Properties predicted by machine learning for materials that may not exist (not simulated directly).

With ML-r2SCAN, we obtain for La12GeSi6 (#204) an ε2 at 2 eV excluding the intraband (Drude) term of 20.8.

Calculations on BaCs5Br6 (#12) with ML-r²SCAN+rVV10 yield an ε2 at 2 eV excluding the intraband (Drude) term of 0.146.

With ML-r2SCAN, we obtain for Rh2SbSe3 (Pm-3n) an ε2 at 2 eV excluding the intraband (Drude) term of 18.4.

Calculations on Ga3PtCa2Se4 (#115) with ML-r2SCAN yield an ε2 at 2 eV excluding the intraband (Drude) term of 6.07.

Calculations on Na12Fe4PdRh (Immm) with ML-r2SCAN yield an ε2 at 2 eV excluding the intraband (Drude) term of 11.2.

With ML-r2SCAN, we obtain for AlPt6Y5 (#71) an ε2 at 2 eV excluding the intraband (Drude) term of 10.8.

Calculations on Ni4Cu4VSe4S4 (#225) with ML-r2SCAN yield an ε2 at 2 eV excluding the intraband (Drude) term of 12.3.

With ML-r2SCAN, we obtain for Zn2Mg (#194) an ε2 at 2 eV excluding the intraband (Drude) term of 36.5.